Estimates, from a fitted model

Columns: ML-estimated band-gap energy [eV]; ML-estimated modulus of elasticity [GPa]
K<sub>2</sub>Co<sub>3</sub>S<sub>4</sub> (potassium cobalt sulfide): 1.08, 46.7
SrHf<sub>0.65</sub>Ti<sub>0.35</sub>O<sub>3</sub> (strontium hafnium titanium oxide): 3.70, 249
K<sub>0.06</sub>Tl<sub>1.94</sub>O<sub>3</sub> (potassium thallium oxide): 2.34, 91
YbAsTe: 0.41, 77
Fe2GeS4: 1.01, 82
triclinic SrAs<sub>2</sub>F<sub>12</sub> (P-1): 7.71, 26.6
cubic Li<sub>2.87</sub>As<sub>0.5</sub>Se<sub>0.13</sub> (Fm-3m): 2.08, 46.6
Cu<sub>3</sub>SO<sub>6</sub>: 2.60, 88
TlSiSe2: 1.81, 25.3
Eu<sub>3</sub>Cs<sub>3</sub>InP<sub>4</sub> (europium cesium indium phosphide): 0.88, 35.6
Sr<sub>2</sub>Pb<sub>2</sub>GdCo<sub>3</sub>O<sub>8</sub>: 1.80, 140
PbTe<sub>0.43</sub>Se<sub>0.57</sub>: 0.25, 64
Na<sub>2</sub>Si<sub>0.6</sub>Ge<sub>1.4</sub>Se<sub>5</sub>: 2.41, 27.2
ZnCu2SiS3.9Se0.1: 3.02, 93
EuCu<sub>2</sub>GeS<sub>2.4</sub>Se<sub>1.6</sub>: 2.08, 66
orthorhombic Mg<sub>0.4</sub>Ca<sub>0.6</sub>SiN<sub>2</sub> (Pna2<sub>1</sub>): 4.85, 236